At the ML-DFT (r2SCAN) level, V<sub>2</sub>SF<sub>4</sub> (P4/nmm, no. 129) shows a CBM effective mass of 7.6 m_e.